A fitted model's guesses for real and hypothetical materials:

With ML-r2SCAN+rVV10, we obtain for glassy Si–Ca–Mg–B–O–N (23.8 at.% Si, 8.8 at.% Ca, 7 at.% Mg, 4.4 at.% B, 28 at.% O and 28 at.% N) (remark: a learned potential made the glass) a Young's modulus of 120 GPa.
With ML-r²SCAN, we obtain for glassy FeSiB (atomic ratio Fe:Si:B = 49:8:43) (remark: a learned potential made the glass; the modulus is about 15% above a fully relaxed glass's) a Young's modulus of 228 GPa.